ML estimates for possibly hypothetical materials (not calculations).

ML-r2SCAN+rVV10 run on NbB2(10-11) (P6/mmm) covered by TiGe2(010) (Fddd), fit 2 (remark: this method failed a lab check) finished: W_sep = 2.29 J m⁻²